Machine-learning estimates, not calculations

theta-Al2O3 (C2/m), N replacing an O atom beside substitutional C on the O sublattice / ML-predicted HSE06 / binding energy (positive if they attract) (C_O(+3) + N_O(0) → C_O–N_O(+3)): 3.89 eV
β-Ga2O3 (C2/m), molybdenum atom occupying a gallium site next to silicon on the gallium site / ML-predicted HSE06 / energy released by the reaction Mo_Ga(+3) + Si_Ga(+1) → Mo_Ga–Si_Ga(+4): -0.87 eV
HfZrO4 (Pc), Ag on Hf's site next to La on Zr's site, an ordered alloy / ML-predicted HSE06 / defect-pair binding energy for Ag_Hf(0) + La_Zr(0) → Ag_Hf–La_Zr(0): 1.01 eV
hexagonal La2O3, Ta-on-La substitution in the first coordination shell of N at an interstitial site / ML-estimated HSE06 / defect-pair binding energy for Ta_La(-2) + N_i(-1) → Ta_La–N_i(-3): 0.63 eV
diamond, 1NN complex of Se substituting for C with Bi on the C sublattice / surrogate HSE06 / binding energy associated with Bi_C(+1) + Se_C(0) → Bi_C–Se_C(+1): 1.82 eV
cubic Y2O3, calcium in place of one yttrium atom paired with zinc substituting for yttrium / ML-HSE06 / binding energy (positive if they attract) (Ca_Y(0) + Zn_Y(+1) → Ca_Y–Zn_Y(+1)): 0.86 eV
bixbyite Sc2O3, Mg on the Sc sublattice with P substituting for O as its nearest neighbour / ML-HSE06 / binding energy (positive if they attract) (between neutral defects): 2.86 eV
polar orthorhombic HfO2, Be_i defect immediately neighbouring the Hf monovacancy / ML-estimated HSE06 / pair binding energy for a Fermi level at the conduction band's bottom: 0.25 eV
zinc-blende GaAs (F-43m), substitutional In on the Ga site next to Ca substituting for Ga / ML-predicted HSE06 / reaction energy gain for Ca_Ga(-1) + In_Ga(0) → Ca_Ga–In_Ga(-1): -0.05 eV
2H-MoS2, nearest-neighbour pair of the Al_Mo substitutional defect and one Ag atom in place of a host Mo atom / surrogate HSE06 / binding energy for all-neutral constituents: 0.75 eV
wurtzite GaN, nearest-neighbour pair of the Na_i defect and C at a site normally held by N / estimated HSE06 / binding energy for E_F pinned at the valence band's top: -0.13 eV
wurtzite AlN (P63mc), Sb on Al's site next to Si on Al's site / ML-HSE06 / reaction energy gain for Sb_Al(0) + Si_Al(+1) → Sb_Al–Si_Al(+1): 0.32 eV
crystalline InGaZnO4, with Ga and Zn ordered in rows, Lu atom occupying an In site paired with Zn in place of one Ga atom / surrogate HSE06 / binding energy in the neutral charge state: 0.06 eV
alpha-quartz SiO2 (P3221), nearest-neighbor pair of a H_i interstitial and substitutional I on the O sublattice / ML-predicted HSE06 / binding energy (Fermi level at mid-gap): -0.02 eV
4H-SiC (P63mc), In-on-C substitution adjacent to one Cl atom in an interstitial position / ML-estimated HSE06 / energy gain upon In_C(+1) + Cl_i(+1) → In_C–Cl_i(+2): 0.52 eV
wurtzite ZnO, P at an O site next to a K interstitial / estimated HSE06 / fixed-charge binding energy for P_O(-1) + K_i(+1) → P_O–K_i(0): 0.74 eV